Estimated by a model fitted to DFT

## cubic GaSb, Ba_Ga–Ca_Ga
ML-estimated HSE06 hybrid DFT results
E_bind (> 0 is attractive) for Ba_Ga′ + Ca_Ga′ → (Ba_Ga–Ca_Ga)′′: -0.22 eV

## alpha-quartz GeO2 in P3_121, trigonal, Ag_Ge–V_Ge
estimated HSE06 hybrid DFT results
E_bind (> 0 is attractive) for Ag_Ge^{×} + V_Ge^{×} → (Ag_Ge–V_Ge)^{×}: 2.84 eV

## 2H-WSe2, Ni_W–Re_W
estimated HSE06 hybrid DFT results
E_bind (> 0 is attractive) for Fermi energy at mid-gap: 0.41 eV

## α-Al2O3 in R-3c, Si on Al's site next to interstitial Cl
ML-HSE06 hybrid DFT results
E_bind (> 0 is attractive) for Fermi energy at mid-gap: 0.29 eV

## alpha-GaN, Si_Ga–Be_i
ML-estimated HSE06 hybrid DFT results
E_bind (> 0 is attractive) for Si_Ga^{•} + Be_i^{••} + 2 e⁻ → (Si_Ga–Be_i)^{•}: -0.2 eV

## beta-Ga2O3 in C2/m, C on O's site next to Fe on Ga's site
ML-predicted HSE06 hybrid DFT results
E_bind (> 0 is attractive) for C_O^{••••} + Fe_Ga^{•} → (C_O–Fe_Ga)^{•••••}: 0.16 eV

## rhombohedral AlLaO3 in R-3c, rhombohedral, Ta_Al–H_i
ML-predicted HSE06 hybrid DFT results
E_bind (> 0 is attractive) for Ta_Al^{•} + H_i′ → (Ta_Al–H_i)^{×}: 0.99 eV

## InGaZnO4 in P2/m, Fe on Ga's site next to P on O's site, an ordered alloy
surrogate HSE06 hybrid DFT results
E_bind (> 0 is attractive) for Fermi energy at the conduction band edge: 0.07 eV

## tetragonal rutile SnO2, P_Sn–Co_i
ML-estimated HSE06 hybrid DFT results
E_bind (> 0 is attractive) for neutral defects: 0.14 eV

## monoclinic ZrHfO4 in Pc, monoclinic, Zn_Zr–O_i, ordered arrangement of the alloy atoms
ML-HSE06 hybrid DFT results
E_bind (> 0 is attractive) for Fermi energy at mid-gap: -0.07 eV

## diamond cubic Si, interstitial Ni complexed with interstitial vanadium
ML-HSE06 hybrid DFT results
E_bind (> 0 is attractive) for neutral defects: 0.42 eV

## monoclinic HfO2, K_i–O_i
ML-predicted HSE06 hybrid DFT results
E_bind (> 0 is attractive) for neutral defects: 3.34 eV

## bixbyite In2O3, V_In–V_In
surrogate HSE06 hybrid DFT results
E_bind (> 0 is attractive) for V_In^{×} + V_In^{•} → (V_In–V_In)^{•}: 1.43 eV

## wurtzite AlN, As_N–Zr_Al
ML-predicted HSE06 hybrid DFT results
E_bind (> 0 is attractive) for As_N^{•} + Zr_Al^{•} → (As_N–Zr_Al)^{••}: -0.38 eV

## sinoite (Si2N2O), C_Si–P_Si
ML-predicted HSE06 hybrid DFT results
E_bind (> 0 is attractive) for neutral defects: 1.27 eV

## cubic Y2O3 in Ia-3, cubic, Mo_Y–Zr_Y
estimated HSE06 hybrid DFT results
E_bind (> 0 is attractive) for Mo_Y′ + Zr_Y′ → (Mo_Y–Zr_Y)′′: 0.52 eV

## α-quartz SiO2, B_Si–Li_Si
ML-estimated HSE06 hybrid DFT results
E_bind (> 0 is attractive) for B_Si′ + Li_Si′′′ → (B_Si–Li_Si)′′′′: -2.13 eV

## zincite (ZnO), Sn_Zn–Y_Zn
estimated HSE06 hybrid DFT results
E_bind (> 0 is attractive) for neutral defects: -0.03 eV

## zinc blende ZnTe, Cd_Zn–F_i
ML-estimated HSE06 hybrid DFT results
E_bind (> 0 is attractive) for Fermi energy at the valence band edge: 0 eV

## 4H-SiC, Ge_Si–La_C
estimated HSE06 hybrid DFT results
E_bind (> 0 is attractive) for Ge_Si^{×} + La_C′ → (Ge_Si–La_C)′: 0.07 eV

## h-BN in P6_3/mmc, hexagonal, N on the B site complexed with interstitial vanadium
ML-HSE06 hybrid DFT results
E_bind (> 0 is attractive) for N_B^{×} + vanadium_i′ → (N_B–vanadium_i)′: 3.99 eV

## cubic BAs in F-43m, Si on B's site next to interstitial N
estimated HSE06 hybrid DFT results
E_bind (> 0 is attractive) for neutral defects: 1.93 eV

## rock salt MgO, In_Mg–H_i
ML-estimated HSE06 hybrid DFT results
E_bind (> 0 is attractive) for Fermi energy at the valence band edge: -0.49 eV

## α-SnO, Mg_Sn–F_i
ML-estimated HSE06 hybrid DFT results
E_bind (> 0 is attractive) for Fermi energy at the conduction band edge: 0.24 eV